A machine-learned model estimated all of the following values to approximate the stated functional; they are not calculations or measurements. Some random noise has been added.

Here the relaxed work of separation for the interface between Mg(0001) and FeB-type TiB(101) containing a sheet density of 1.2e15 P atoms per cm² (remark: not checked against measurements) is given by ML-estimated r2SCAN as about 1.51 J/m².
Applied to an overlayer of CuAu(101) on Ru-ended caesium chloride-type RuSi(111) with 2.9 atoms/nm² of B at the buried interface (remark: this method has passed no lab check, and failed one on pairs that react), ML-estimated r2SCAN+rVV10 gives the relaxed film-substrate work of separation as 2.7 J/m².
Method: ML-estimated r2SCAN; property: work of separation (relaxed separated slabs minus the joined interface, per unit area, with the impurity on its preferred side); structure: Pd-ended PdCoO2(0001) (delafossite structure) coated with Mo(110), with a sheet density of 4.4e14 Zr atoms per cm² at the boundary (remark: not checked against measurements); value: about 2.31 J/m².
For a layer of CoAl(110) on a substrate of rutile-type TiO2(101) with 11.0 atoms/nm² of Si sandwiched between them (remark: not checked against measurements), the relaxed work of separation at the ML-estimated r2SCAN level of theory is 1.3 J/m².
For the work of adhesion (energy per area to part the interface into relaxed surfaces, leaving the impurity where the energy is lower) for the interface between Ir(111) and Al-ended 312 MAX-type Ti3AlC2(0001) containing 5.3 atoms/nm² of C (remark: not checked against measurements), the ML-estimated r2SCAN value is 3.4 J/m².
Based on ML-estimated r2SCAN, the relaxed separation work for the Ag(001)/rock salt-type TiC(001) interface after the addition of a sheet density of 5.4e14 F atoms per cm² (remark: not checked against measurements) is estimated at about 0.93 J/m².
This section concerns the interface between Ta(110) and Ti-ended Ti2AlN(0001) (211 MAX structure) containing Al at a dose of 5.2e14 cm^-2 (remark: this method has passed no lab check, and failed one on pairs that react), whose relaxed work of separation (cost per unit area of detaching the film, with the impurity on the more favourable face) in ML-estimated r2SCAN+rVV10 is 3.16 J/m2.
The table lists the ML-estimated r2SCAN work of separation for the Nb(110)/Zr-ended orthorhombic perovskite-type CaZrO3(010) junction incorporating Mn at an areal density of 11.7 nm^-2 (remark: not checked against measurements) as 1.60 J/m2.
